LiAg3Ru2O6 [C2/m] by ML-PBEsol+U -> static εr 15.1
Al3Pd [I4/mmm], V_Al migration, path: the easiest by ML-r2SCAN on a learned potential's paths -> migration energy barrier 0.48 eV
BeLi4P2 [R3m] by ML-r2SCAN+rVV10, quasi-harmonic to first order -> average linear CTE at 300 K (r2SCAN) 23.9 ppm/K
Ca8ZrTi7O24 [I4mm] by ML-r2SCANh (remark: without LO-TO splitting) -> highest phonon wavenumber at q = 0 (without LO–TO splitting) 860 1/cm